Properties predicted by machine learning for known or invented materials:

At the ML-r²SCAN level, RbAu(OH)4 (P-1) shows a hole mass of 6.4 m_e. According to ML-r2SCAN+rVV10, Mg4MnTe4Se (I-4) has a hole mass of 2.31 m_e. According to ML-r2SCAN+U+rVV10, ordered TiBr1.5Cl1.5 (Pm) has a hole mass of 5.1 m_e. At the ML-r2SCAN+U level, BiCo2GaO5 (Pbca) shows a hole mass of 6.9 m_e. According to ML-r2SCAN+rVV10, Cs2NbBr5Cl (I4mm) has a hole mass of 13.1 m_e. According to ML-r2SCAN+rVV10, K9Rb9BaPb2I24 (R-3m) has a hole mass of 5.5 m_e. According to ML-r2SCAN+rVV10, Ag2HgSF2 (Cmc2_1) has a hole mass of 2.27 m_e. At the ML-HSE06 with spin-orbit coupling where it matters, averaged at 300 K, over all directions level, Ga4Si3SnSb4 (Cc) shows a mean hole mass in HSE06 of 0.249 mₑ. At the ML-r2SCAN+rVV10 level, ordered Sr0.8Ca0.2S (I4/mmm) shows a hole mass of 0.96 m_e. At the ML-r²SCAN level, CsRb2Li2IO6 (P-1) shows a hole mass of 9.2 m_e. At the ML-r2SCAN+U level, Na2Ti2MoF13 (P6_3mc) shows a hole mass of 26.1 m_e. At the ML-r²SCAN level, meridianiite (MgSO4·11H2O) shows a hole mass of 26.6 m_e. At the ML-r2SCAN+U level, Co3CuAg2Sb2O16 (P-1) shows a hole mass of 4.3 m_e. According to ML-r2SCAN+rVV10, C11H13O5 (C2/c) has a hole mass of 8.9 m_e. According to ML-r2SCAN+U, TlMgVCl6 (C2/c) has a hole mass of 3.8 m_e. At the ML-r2SCAN+rVV10, without spin-orbit coupling, averaged at 300 K, over all directions level, SnCrTeO6 (P4_2nm) shows a mean hole mass of 7.3 mₑ. At the ML-r2SCAN+rVV10 level, C20H20Cl4F2N4 (P-1) shows a hole mass of 8.4 m_e. According to ML-r²SCAN, HgW2SeS3 (P2/m) has a hole mass of 0.65 m_e. According to ML-r2SCAN+rVV10, BH4SbO2 (P21/c) has a hole mass of 1.79 m_e. According to ML-r2SCAN+U, Co3OF5 (Cm) has a hole mass of 15.2 m_e. At the ML-r²SCAN level, CuSi2O5 (Pnnm) shows a hole mass of 12.8 m_e. According to ML-r²SCAN, Ba2TiSiP4 (R3) has a hole mass of 1.37 m_e. According to ML-r2SCAN+U, Ni3SnO5 (P-1) has a hole mass of 3.4 m_e. According to ML-r2SCAN+U, NiAl2GeO6 (Cm) has a hole mass of 7.0 m_e.